Estimates, from a fitted model

ML-estimated band gap [electron volts]:
H₃C₁.₉Ce₀.₁N | 3.25
Ga₃Se₄ (C2/m, monoclinic) | 2.18
Pb0.63Sr0.37Se | 1.33
Mn₂S₀.₉O₀.₁Se | 2.62
K₂Fe₃Te₄ | 0.60
K₂IBr₅O | 1.99
VZn₂FeO₆ | 2.02
NaBiTeO | 0.83
Rb₂SBr₆ (Fm3̄m, cubic) | 2.04
KVSe₂O₇ | 2.73
K2FeAgTe2O9 | 2.23
KTm₀.₉₆Er₀.₀₄S₂ | 3.96
Na0.16KLi1.84Sb | 1.52
Sr₃Se₃O₁₀ | 4.71
Cd₀.₀₅Mg₀.₉₅V₂O₄ | 1.48
Sr₃GdNb₃O₁₂ | 4.21
SiH₄ (silane) | 9.61
Mo0.2W0.8S2 | 2.08
EuZn₀.₁₂Mg₁.₈₈Sb₂ | 0.79
Rb₂Si₃PO₉ | 7.26
Sr₂YInTe₅ | 1.42
Sr₁.₇Eu₀.₃Bi | 0.16
GeTe₀.₉S₀.₁ | 0.68
SrK₂Ta₂S₀.₃₅O₆.₆₅ | 3.43
Ti₀.₉₈Ge₀.₀₂O₂ (I4₁/amd, tetragonal) | 3.23
Pt0.6Pd0.4S1.95 | 0.75
ordered ZnTe₀.₇₅Se₀.₂₅ | 2.16
LaIn₀.₈Te₂Rh₀.₂ | 0.62
CuScSe2 | 1.29
Dy₄CrSbS₉ | 1.28
Na₆HfBa₃O₈ | 4.15
Li5AlTe4 | 2.90